Machine-learning estimates, not calculations

Q: What does surrogate HSE06 give for Mn on Hf's site next to N on O's site in monoclinic HfO2 (space group P21/c) (remark: shallow levels aren't counted)?
A: The transition level above valence band (-1/-2) is 2.43 eV.

Q: What does ML-predicted HSE06 give for I on O's site next to N on O's site in theta-Al2O3 (space group C2/m) (remark: shallow levels aren't counted)?
A: The ε(+4/+2) referenced to the valence band edge is 0.15 eV.

Q: What does surrogate HSE06 give for N occupying one O site and the As-on-O substitution side by side in low quartz (SiO2) (remark: shallow levels aren't counted)?
A: The +2/+1 ionization level above the VBM is 1.68 eV.

Task: estimate the ML-estimated HSE06 result for Zr substituting for C next to Ge substituting for C in 4H-SiC (remark: shallow levels aren't counted).
Answer: +1/0 level, VBM-referenced 1.59 eV

Q: What does ML-HSE06 give for a complex of Sr on the Al site and a Be_i interstitial in wurtzite AlN (space group P63mc) (remark: shallow levels aren't counted)?
A: The position of the +1/-1 level above the VBM is 4.59 eV.

Q: What does ML-predicted HSE06 give for the Li-on-Mg substitution and P on the O sublattice side by side in rock-salt MgO (remark: shallow levels aren't counted)?
A: The transition level above valence band (+4/+2) is 1.02 eV.